Surrogate-model predictions

formula; method; remark; result
interface between Ta(110) and Mo2B(101) (CuAl2 type); ML-estimated r²SCAN+rVV10; this method has passed no lab check, and failed one on pairs that react; reversible work per unit area to separate the interface into two free surfaces 5.33 J/m^2
interface between Hf(0001) and Ta-terminated Ta2AlC(0001) (211 MAX type); ML-estimated r²SCAN+rVV10; this method has passed no lab check, and failed one on pairs that react; reversible work per unit area to separate the interface into two free surfaces 4.75 J/m^2
film of SrPd2(111) [Fd-3m] on VRh3(110) [Pm-3m]; ML-estimated r²SCAN+rVV10; -; work per unit area to separate the interface into two free surfaces 3.14 J/m^2
film of Mo2B(211) [I4/mcm] on Cu3TaSe4(100) [P-43m]; ML-estimated r²SCAN+rVV10; this method failed a lab check: work of separation; work per unit area to separate the interface into two free surfaces 1.65 J/m^2
Pnma LaBO3(011) on Fdd2 PtF4(100); ML-estimated r²SCAN+rVV10; -; work per unit area to separate the interface into two free surfaces 1.01 J/m^2
film of PtCoO2(0001) [R-3m] on KZnF3(100) [Pm-3m]; ML-estimated r²SCAN+rVV10; this method failed a lab check: work of separation; work per unit area to separate the interface into two free surfaces 1.91 J/m^2
film of PtGe(001) [Pnma] on CuRhO2(11-20) [R-3m]; ML-estimated r²SCAN+rVV10; this method failed a lab check: work of separation; work per unit area to separate the interface into two free surfaces 2.17 J/m^2
R-3m NaHF2(11-20) on Ia-3 Tm2O3(110); ML-estimated r²SCAN+rVV10; -; work per unit area to separate the interface into two free surfaces 1.28 J/m^2
film of FePt(100) [P4/mmm] on TaB2(10-11) [P6/mmm]; ML-estimated r²SCAN+rVV10; -; work per unit area to separate the interface into two free surfaces 3.7 J/m^2
Pm-3n Cr3Si(110) on Pm-3m ZrRu(100); ML-estimated r²SCAN+rVV10; -; work per unit area to separate the interface into two free surfaces 5.32 J/m^2
P4/mbm Mo3B2(201) on Cmcm NiB(010); ML-estimated r²SCAN+rVV10; -; work per unit area to separate the interface into two free surfaces 3.68 J/m^2
film of CuGaSe2(110) [I-42d] on CaTiO3(100) [Pnma]; ML-estimated r²SCAN+rVV10; -; work per unit area to separate the interface into two free surfaces 1.01 J/m^2
film of BP(100) [F-43m] on NdOCl(001) [P4/nmm]; ML-estimated r²SCAN+rVV10; -; work per unit area to separate the interface into two free surfaces 0.34 J/m^2
film of Ir(100) [Fm-3m] on AgAlSe2(101) [I-42d]; ML-estimated r²SCAN+rVV10; this method failed a lab check: work of separation; work per unit area to separate the interface into two free surfaces 2.41 J/m^2
P-3m1 Ti2O(10-10) on Pm-3m TmAu(111); ML-estimated r²SCAN+rVV10; -; work per unit area to separate the interface into two free surfaces 3.19 J/m^2
interface between RuAl(110) and CaZrO3(001) (orthorhombic perovskite type); ML-estimated r²SCAN+rVV10; this method failed a lab check: a work of adhesion's change between two substrates; reversible work per unit area to separate the interface into two free surfaces 1.49 J/m^2
film of ThTe(110) [Pm-3m] on TiGa3(001) [I4/mmm]; ML-estimated r²SCAN+rVV10; -; work per unit area to separate the interface into two free surfaces 2.28 J/m^2
film of LuMg(100) [Pm-3m] on CoGe(110) [C2/m]; ML-estimated r²SCAN+rVV10; -; work per unit area to separate the interface into two free surfaces 3.58 J/m^2
R-3m MoB2(10-14) on C2/m MnPS3(001); ML-estimated r²SCAN+rVV10; this method failed a lab check: work of separation; work per unit area to separate the interface into two free surfaces 0.85 J/m^2
film of NaF(100) [Fm-3m] on ZnIn2Te4(100) [I-4]; ML-estimated r²SCAN+rVV10; -; work per unit area to separate the interface into two free surfaces 0.16 J/m^2
film of Ta2Te3(20-1) [C2/m] on Nb3Au(100) [Pm-3n]; ML-estimated r²SCAN+rVV10; -; work per unit area to separate the interface into two free surfaces 1.73 J/m^2
film of MnPt(001) [P4/mmm] on W(111) [Im-3m]; ML-estimated r²SCAN+rVV10; -; work per unit area to separate the interface into two free surfaces 4.9 J/m^2
film of InTe(111) [Fm-3m] on As(0001) [R-3m]; ML-estimated r²SCAN+rVV10; -; work per unit area to separate the interface into two free surfaces 0.41 J/m^2
P-3m1 SrMg2As2(10-11) on P42/mnm GeO2(100); ML-estimated r²SCAN+rVV10; -; work per unit area to separate the interface into two free surfaces 0.73 J/m^2
P63/mmc NbSe2(0001) on P63/mmc Ti3SiC2(10-12); ML-estimated r²SCAN+rVV10; -; work per unit area to separate the interface into two free surfaces 1.23 J/m^2
interface between Ca(111) and TaB(101) (CrB type); ML-estimated r²SCAN+rVV10; this method has passed no lab check, and failed one on pairs that react; reversible work per unit area to separate the interface into two free surfaces 2.3 J/m^2
Im-3m Mo(110) on P-3m1 SrMg2N2(0001); ML-estimated r²SCAN+rVV10; this method failed a lab check: work of separation; work per unit area to separate the interface into two free surfaces 1.93 J/m^2
film of NiSb(10-11) [P6_3/mmc] on SrSe(100) [Fm-3m]; ML-estimated r²SCAN+rVV10; this method failed a lab check: work of separation; work per unit area to separate the interface into two free surfaces 0.95 J/m^2
Pnma IrSi(010) on P4/mmm NbRu(111); ML-estimated r²SCAN+rVV10; -; work per unit area to separate the interface into two free surfaces 4.62 J/m^2
P21/m Nb2Se3(10-1) on Cmcm ScGe2(021); ML-estimated r²SCAN+rVV10; -; work per unit area to separate the interface into two free surfaces 0.63 J/m^2
film of Mo3Te4(10-11) [R-3] on ZrW2(110) [Fd-3m]; ML-estimated r²SCAN+rVV10; -; work per unit area to separate the interface into two free surfaces 2.52 J/m^2
film of Ta2Ni(110) [I4/mcm] on Ca3BN3(110) [P4/mmm]; ML-estimated r²SCAN+rVV10; this method failed a lab check: work of separation; work per unit area to separate the interface into two free surfaces 3.17 J/m^2